Within ML-r2SCAN, orthorhombic Hf3Cu12Ni2Pt11 intermetallic (space group Cmcm) is found to have a K0 of 206 GPa.

Within ML-r²SCAN+rVV10, a film of Zn (0001) on rutile-structured IrO2 (110) (remark: this method failed a lab check) is found to have an ideal work of separation of 2.14 J/m^2.

Ta3Zr4O12 (space group Im-3m) was studied in ML-PBEsol, where its G equals 93 GPa.

Within ML-HSE06 with spin–orbit coupling, the Si0.75Ge0.25/Si heterojunction, pseudomorphic on Ge(110) (remark: this method failed a lab check) is found to have a band offset VBM(first layer) − VBM(second layer) of 0.13 eV.

Within ML-r²SCAN with HSE06 band edges, Ta2Si on InGaP2(110) (remark: this method failed a lab check) is found to have a barrier height ΦBn of 0.74 eV.

Within ML-r2SCAN, the (10-10) surface of hexagonal Cs2NaC6N9 (space group P6_3/m) is found to have a γ_surf of 0.12 J/m^2.

cubic InAs (110) with an orthorhombic Ba3P4 (010) overlayer, lattice match 2 was studied in ML-r²SCAN+rVV10 (remark: this method failed a lab check), where its ideal work of separation equals 0.72 J/m^2.

Within ML-r2SCAN, HfO2 with a crystalline Hf3Pd metal gate (remark: a learned potential made the glass; this method failed a lab check) is found to have an effective work function (EWF) of 3.54 eV.

Within ML-r²SCAN+rVV10 with HSE06 band edges, K(110) on B2O3(01−11) (trigonal boria structure) is found to have a barrier height ΦBn of 1.36 eV.

Within ML-r2SCAN, triclinic lutetium scandium tantalum nitride (LuScTa6N12) (space group P-1) is found to have a G of 114 GPa.

Cr(110) on Ni2B(101) (CuAl2 structure) was studied in ML-r²SCAN+rVV10 (remark: this method failed a lab check), where its ideal work of separation equals 4.54 J/m^2.

HfO2 with a NiPd metal gate, with 4.5 interfacial O atoms per nm² was studied in ML-r2SCAN (remark: a learned potential made the glass; this method failed a lab check), where its effective work function (EWF) equals 5.48 eV.

orthorhombic Ba2Sr4Ta3Al3O18 (space group Cmc2_1) was studied in ML-HSE06, where its ε∞ equals 3.80.

Within ML-HSE06, the (0001) surface of trigonal magnesium gallium carbide (MgGa2C2) (space group P-3m1) (from the bulk band edges) is found to have a VBM depth below vacuum of 4.17 eV.

triclinic K12Na4Cd3Hg5Te10 (space group P-1) was studied in ML-HSE06, where its predicted energy gap equals 1.62 eV.

Within ML-r²SCAN+rVV10, F-43m BAs(110) on P63/mmc Tb(10-11) (remark: this method failed a lab check) is found to have an ideal work of separation of 2.90 J/m^2.